ML estimates for real and hypothetical materials:

Ra3Lu4O9 (R-3, rhombohedral), nitrogen substitutional on oxygen
functional: ML-HSE06
remark: further charges may be stable
(-1/0) CTL above the VBM: 1.88 eV

Sr2TiO4(001)–Ta(110) interface
functional: ML-r2SCAN+rVV10 with HSE06 band edges
n-type barrier height: -0.34 eV